Estimates from a network trained on simulations for materials that may not exist

Task: estimate the ML-r2SCAN+rVV10 result for the (001) surface of Ti2PS10 (P21212).
Answer: surface energy σ 0.14 J/m^2

Task: estimate the ML-DFT (r2SCAN) result for a Mn3Fe(100) slab (C2/m).
Answer: surface energy σ 1.96 J/m^2

Q: What does ML-r2SCAN+rVV10 give for a MgTaBi2(114) slab (I-42d)?
A: The surface energy σ is 0.59 J/m^2.

Task: estimate the ML-r2SCAN+rVV10 result for a Hg3LaTe4(0001) slab (R-3m).
Answer: surface energy σ 0.21 J/m^2

Q: What does ML-DFT (r2SCAN) give for a Rb2HgGeTe3S(010) slab (Cm)?
A: The surface energy σ is 0.22 J/m^2.

Q: What does ML-DFT (r2SCAN) give for the (100) surface of NH4SbO2 (P21/c)?
A: The surface energy σ is 0.15 J/m^2.

Task: estimate the ML-DFT (r2SCAN) result for a GeAsN3(102) slab (P21).
Answer: surface energy σ 1.07 J/m^2

Task: estimate the ML-r2SCAN+rVV10 result for a Cs3Gd8Ti4O8N8(0001) slab (R32).
Answer: surface energy σ 0.21 J/m^2